formula; symmetry; system; method; remark; estimated surface gap [eV]
Zn2RaUO6; P21/c, no. 14; (11-3) facet; ML-r²SCAN; -; 1.63
LiI; Cmcm, no. 63; (111) facet; ML-r2SCAN+rVV10; -; 4.82
Si3O3N2; Cmcm; (010) surface; ML-r²SCAN; -; 3.84
NiMoO4; C2/m; (021) surface; ML-r2SCAN+U; -; 2.69
BaV2O6; Pmma, no. 51; (100) facet; ML-r²SCAN; -; 2.22
C8H16Cl2N2OPtS; P-1, no. 2; (102) facet; ML-r2SCAN+rVV10; -; 3.02
Zn2Ge2SbAs3; C2, no. 5; (100) facet; ML-r2SCAN+rVV10; -; 0.28
Sr(NO3)2; Pa-3, no. 205; (100) facet; ML-r²SCAN; -; 3.64
Ca2ZnN2; I4/mmm, no. 139; (001) facet; ML-r²SCAN; -; 0.79
Na4Si2Se5; P-1, no. 2; (001) facet; ML-r2SCAN+rVV10; -; 2.81
CoAs2O6; P42/mnm, no. 136; (110) facet; ML-r2SCAN+U; -; 0.95
Ra2MgH6; P-3m1, no. 164; (10-10) facet; ML-r²SCAN; -; 2.85
Ca4Ta3CrCd9N13; R-3m, no. 166; (11-23) facet; ML-r²SCAN; -; 0.22
Sr2InSbO6; P21/c, no. 14; (10-1) facet; ML-r²SCAN; -; 1.66
Sr5TiZnC2N8; Pm, no. 6; (10-2) facet; ML-r²SCAN; -; 1.46
Y2S3; C2/m; (311) surface; ML-r²SCAN; -; 1.97
BiCu2VO6; P-1, no. 2; (100) facet; ML-r²SCAN; -; 1.01
BiGaAl2Se6; C2/c, no. 15; (20-1) facet; ML-r2SCAN+rVV10; -; 1.72
BaCa2O3; P-3m1, no. 164; (21-32) facet; ML-r²SCAN; -; 2.73
ScAg3P2Se8; C2/c, no. 15; (100) facet; ML-r²SCAN; -; 1.21
Bi2Tc2Te5; P-3m1, no. 164; (0001) facet; ML-r2SCAN+rVV10; -; 0.44
PbGeO3; C2/c, no. 15; (110) facet; ML-r2SCAN+U; -; 2.67
Sr2PrSbO6; P21/c, no. 14; (010) facet; ML-r²SCAN; 4f levels left out; 2.97
HfV3SnO11; P21, no. 4; (10-1) facet; ML-r²SCAN; -; 0.56
Si; Fd-3m, no. 227; (111) facet; ML-r²SCAN; -; 0.00
Ag2TeSF4; Cmcm; (001) surface; ML-r²SCAN; -; 2.65
AgYW2O8; P2/c; (010) surface; ML-r²SCAN; -; 2.45
SrCoAgO6; P2/m, no. 10; (001) facet; ML-r2SCAN+U; -; 0.82
CrF3; Pm-3m, no. 221; (110) facet; ML-r²SCAN; -; 2.35
olivine Mn2GeS4; -; (110) facet; ML-r²SCAN; -; 0.44
SrTl4S7; Pmn21; (103) surface; ML-r²SCAN; -; 0.90
ZrSi2O6; C2/c, no. 15; (110) facet; ML-r²SCAN; -; 5.12